Approximate values from a learned model for materials that may not exist (not first-principles results):

Ga2Si2S7 (C2/c) by ML-G0W0 with spin-orbit coupling => predicted electronic band gap 3.90 eV
ZnTeO3·6H2O (R3) by ML-HSE06 => predicted electronic band gap 5.77 eV
VHTe2 (R3m) by ML-HSE06 => predicted electronic band gap 1.26 eV
C13H14N2O3S (P-1) by ML-HSE06 => predicted electronic band gap 3.66 eV
TlAg(NO3)2 (C2/c) by ML-HSE06 => predicted electronic band gap 4.00 eV
Ba2Sr2La2Be6O13 (Fmm2) by ML-HSE06 => predicted electronic band gap 5.28 eV
AgMoSbSe3 (P2_1/m) by ML-HSE06 => predicted electronic band gap 0.30 eV
Ca2SnTe3 (Immm) by ML-HSE06 => predicted electronic band gap 1.58 eV
Li4VO4F (Pnma) by ML-HSE06 => predicted electronic band gap 5.71 eV
CaCdSn2P4 (C2) by ML-DD-r²SCANH with spin-orbit coupling => predicted electronic band gap 1.63 eV
Rb2Hf(PO4)2 (Pmm2) by ML-HSE06 => predicted electronic band gap 6.63 eV
W2Si3As3TeS3 (P-6) by ML-HSE06 => predicted electronic band gap 1.27 eV